Estimates from a network trained on simulations for known or invented materials (not simulated directly).

ML-DD-r²SCANH with spin-orbit coupling gives Bi1 Na1 Te2 (R-3m) an estimated E_g of 1.17 eV. ML-r2SCAN gives Pd1 Sb2 Si3 (P6/mmm) an estimated E_g of 0.00 eV. ML-r2SCAN gives Y2Au on CdS(0001) an interface energy per unit area of -2.68 J m⁻². ML-r²SCAN+rVV10 with HSE06 band edges predicts that monolayer Bi2Te3 on Rh(100) (remark: this method failed a lab check) has a φ_Bn of -0.51 eV.